Output of a DFT surrogate for real and hypothetical materials (not first-principles results):

## MnPS3 (001) (C2/m)/ZrTe (10-10) (P-6m2)
ML-r2SCAN+rVV10 results
remark: this method failed a lab check
ideal work of separation (W_sep): 0.27 J m⁻²

## F-43m ZnS(110) on I41/amd HfSiO4(100)
ML-r2SCAN+rVV10 results
remark: this method failed a lab check
ideal work of separation (W_sep): 0.72 J m⁻²

## Nb2Se (001) (C2/m)/NaTmS2 (0001) (R-3m)
ML-r2SCAN+rVV10 results
remark: this method failed a lab check
ideal work of separation (W_sep): 0.46 J m⁻²

## TiC (100) (Fm-3m)/GaSb (110) (F-43m)
ML-r2SCAN+rVV10 results
remark: this method failed a lab check
ideal work of separation (W_sep): 0.85 J m⁻²

## P63/mmc CuAlO2(10-10) on F-43m BAs(110)
ML-r2SCAN+rVV10 results
remark: this method failed a lab check
ideal work of separation (W_sep): 0.73 J m⁻²

## Ho2O3 (100) (Ia-3)/GaN (100) (F-43m)
ML-r2SCAN+rVV10 results
remark: this method failed a lab check
ideal work of separation (W_sep): 2.93 J m⁻²

## Ag (111) (Fm-3m)/SnSe (100) (Pnma)
ML-r2SCAN+rVV10 results
remark: this method failed a lab check
ideal work of separation (W_sep): 0.83 J m⁻²

## MgB2 (10-10) (P6/mmm)/BaAg2 (011) (Imma)
ML-r2SCAN+rVV10 results
remark: this method failed a lab check
ideal work of separation (W_sep): 1.97 J m⁻²